Surrogate-model predictions

Sc (0001)/ZrO2-terminated BaZrO$_3$ (001) | ML-estimated r2SCAN+rVV10 (remark: this method failed a lab check: a work of adhesion's change between two substrates) | work of separation 1.8 J/m²
Ce (111)/Ta-terminated Ta$_2$B (001) | ML-estimated r2SCAN+rVV10 (remark: this method has passed no lab check, and failed one on pairs that react) | work of separation 3.1 J/m²
P63/mmc Mg(0001) on Cmcm ZrSi2(010) | ML-estimated r2SCAN+rVV10 | work of separation 2.2 J/m²
monoclinic CuNbO$_3$ (110) covered by rock-salt NdSb (100) | ML-estimated r2SCAN+rVV10 (remark: this method failed a lab check: work of separation) | work of separation 1.5 J/m²
trigonal SrMg$_2$Bi$_2$ (0001) covered by tetragonal MnF$_2$ (100) | ML-estimated r2SCAN+rVV10 | work of separation 0.8 J/m²
trigonal La$_2$O$_2$S (01-11) covered by tetragonal Ta$_2$B (101) | ML-estimated r2SCAN+rVV10 (remark: this method failed a lab check: work of separation) | work of separation 2 J/m²
I4/mmm NbPd3(001) on I41/amd Mo2N(001) | ML-estimated r2SCAN+rVV10 | work of separation 4.1 J/m²
orthorhombic HfGeTe$_4$ (010) covered by antifluorite Ir$_2$P (110) | ML-estimated r2SCAN+rVV10 (remark: this method failed a lab check: work of separation) | work of separation 1.1 J/m²
rhombohedral NaInSe$_2$ (10-14) covered by fcc Co (110) | ML-estimated r2SCAN+rVV10 (remark: this method failed a lab check: work of separation) | work of separation 1.7 J/m²
rhombohedral KLaO$_2$ (0001) covered by B2 TiRe (111) | ML-estimated r2SCAN+rVV10 (remark: this method failed a lab check: work of separation) | work of separation 0.6 J/m²
Pt (111)/Ta$_2$C (0001) | ML-estimated r2SCAN+rVV10 (remark: this method has passed no lab check, and failed one on pairs that react) | work of separation 6.2 J/m²
P63/mcm Sc5Ge3(0001) on R-3m Ti5Al2C3(0001) | ML-estimated r2SCAN+rVV10 | work of separation 3.4 J/m²
Fd-3m PrPt2(111) on P-3m1 SrMg2Bi2(0001) | ML-estimated r2SCAN+rVV10 (remark: this method failed a lab check: work of separation) | work of separation 1.9 J/m²
monoclinic ZnAs$_2$ (100) covered by hexagonal Ta$_3$AlC$_2$ (0001) | ML-estimated r2SCAN+rVV10 (remark: this method failed a lab check: work of separation) | work of separation 2.1 J/m²
TiO$_2$ (101) (P4$_2$/mnm) covered by FeB-type ZrGe (010) | ML-estimated r2SCAN+rVV10 (remark: this method failed a lab check: work of separation) | work of separation 1.8 J/m²
cubic Cu$_3$TaS$_4$ (110) covered by zinc-blende ZnTe (110) | ML-estimated r2SCAN+rVV10 | work of separation 0.5 J/m²
P42/n Zr3Ge(100) on P6/mmm NbB2(0001) | ML-estimated r2SCAN+rVV10 | work of separation 5.3 J/m²
tetragonal BaWO$_4$ (112) covered by orthorhombic Ca$_2$Si (001) | ML-estimated r2SCAN+rVV10 | work of separation 1 J/m²
Fdd2 Y3Ge5(001) on Pm-3m Cu3Au(100) | ML-estimated r2SCAN+rVV10 | work of separation 2.7 J/m²
MAX-phase Ti$_2$GaN (0001) covered by TaN (10-11) (P-6m2) | ML-estimated r2SCAN+rVV10 | work of separation 4.3 J/m²
Fm-3m CeO2(111) on Fm-3m Cs2TeCl6(111) | ML-estimated r2SCAN+rVV10 | work of separation 0.4 J/m²
orthorhombic BeSiN$_2$ (010) covered by fcc Pt (111) | ML-estimated r2SCAN+rVV10 (remark: this method failed a lab check: work of separation) | work of separation 2.6 J/m²
tetragonal MgSiAs$_2$ (101) covered by hexagonal ZnS (10-10) [4H polytype] | ML-estimated r2SCAN+rVV10 | work of separation 0.7 J/m²
hexagonal SrAgP (10-10) covered by β-Mo$_2$N (100) | ML-estimated r2SCAN+rVV10 (remark: this method failed a lab check: work of separation) | work of separation 1.5 J/m²